# Values estimated by a neural network for materials that may not exist (not simulated directly)

We ran ML-r2SCAN+rVV10 shifted to the HSE06 gap on Sb2AsH6F9 (space group P-3m1) and found that its photon energy at which the direct absorption coefficient reaches 10 μm⁻¹ is 6.06 eV.
We ran ML-r2SCAN+SOC on Ra2TeS (space group R-3m) and found that its VB spin-splitting coefficient α is 0.0000 eV Å.
When Na3Sc3VO8 (space group R-3m) is calculated with ML-r2SCAN+U, the estimated smallest direct gap is 1.39 eV.
We ran ML-r2SCAN+rVV10 on Sr3Au2B2Sb4 (space group P-3m1) and found that its cohesive energy per atom with spin-orbit coupling (SOC) is 4.03 eV atom⁻¹.
We ran ML-r²SCAN on WBi (space group I41md) and found that its vib. free energy (200 K) is -14.4 meV per atom.
When NdFe5Ga7 (space group Imm2) is calculated with ML-r²SCAN, the spectral reflectance R(λ) at 650 nm is 54.2 %.
When Cs4NaLiF6 (space group C2/m) is calculated with ML-r2SCAN shifted to the HSE06 gap, the Abbe no. is 79.
When YBiAlTe3 (space group P42/n) is calculated with ML-r2SCAN+rVV10 and r2SCAN, the binding energy of the electron polaron is 15 meV.